Estimated by a model fitted to DFT

{"compound": "Pm-3n Mo3Si(110) on Pca21 HfO2(110)", "method": "estimated r2SCAN+rVV10", "remark": "this method failed a lab check: work of separation", "separation work [J m⁻²]": 2.54}
{"compound": "P212121 BaSiO3(001) on F-43m NbFeSb(110)", "method": "estimated r2SCAN+rVV10", "separation work [J m⁻²]": 0.74}